# Properties predicted by machine learning for real and hypothetical materials (not simulated directly)

When LiAsSeS [Pm] is calculated with ML-r2SCAN (remark: without LO-TO splitting), the highest optical phonon frequency at Γ is 365 1/cm.
We ran ML-r²SCAN+rVV10 on Al2O5Te [C2/c, No. 15] (remark: without LO-TO splitting) and found that its highest optical phonon frequency at Γ is 878 1/cm.
We ran ML-r2SCAN on In2Ra3O5Br2 [P1, No. 1] (remark: without LO-TO splitting) and found that its highest optical phonon frequency at Γ is 637 1/cm.
We ran ML-r2SCAN on AgPdGaF6 [P42nm] (remark: without LO-TO splitting) and found that its highest optical phonon frequency at Γ is 547 1/cm.
When Ga4SeS3 [P6_3/mmc, No. 194] is calculated with ML-r²SCAN+rVV10 (remark: without LO-TO splitting), the highest optical phonon frequency at Γ is 372 1/cm.
We ran ML-r2SCAN on La2NiOsO6 [R-3] (remark: without LO-TO splitting) and found that its highest optical phonon frequency at Γ is 693 1/cm.
We ran ML-r2SCAN on RhAuO2 [P6_3/mmc, No. 194] (remark: without LO-TO splitting) and found that its highest optical phonon frequency at Γ is 658 1/cm.
We ran ML-r²SCAN+rVV10 on Cs2KAlAs2 [Ibam] (remark: without LO-TO splitting) and found that its highest optical phonon frequency at Γ is 304 1/cm.